crystal, space group, case, functional, remark, result
monoclinic Ba₂Sc₂SnTe₂S₆, P2₁, -, ML-r²SCAN and r²SCAN+rVV10, -, static dielectric constant ε0 16.5
orthorhombic Y₂WO₆, P2₁2₁2₁, Nb-for-W substitution, ML-DD-RSH-CAM, further charges may be stable, (0/−) defect level above the top of the valence band 2.16 eV
"Pnnm CuSe₂(010) deposited on Pna2₁ MgGeN₂(010), coincidence cell 2", -, -, ML-r²SCAN+rVV10 with HSE06 band edges, this method failed a lab check, φBn 2.15 eV
GaN with an a-La₀.₆Hf₀.₄O₁.₄₆N₀.₁₆ overlayer, -, -, ML-r²SCAN with hybrid band edges, a learned potential made the glass; this method failed a lab check, electron barrier height 1.65 eV
"P31c Ge₃N₄(101̄0)/P2₁/c LaVO₄(001) interface, coincidence cell 2", -, -, ML-r²SCAN+rVV10 with HSE06 band edges, -, band offset VBM(Ge₃N₄) − VBM(LaVO₄) 2.28 eV
"Fm3̄m ThO₂(111) on P3₁21 Se(101̄0), coincidence cell 2", -, -, ML-r²SCAN+rVV10, this method failed a lab check, work of separation 0.38 J/m2
monolayer ZrS₃ in contact with Re(101̄0), -, -, ML-r²SCAN+rVV10, -, rigid work of separation 4.91 J/m2
orthorhombic LaMn₂Si₃, Cmcm, (010) surface, ML-r2SCAN meta-GGA, -, WF 3.73 eV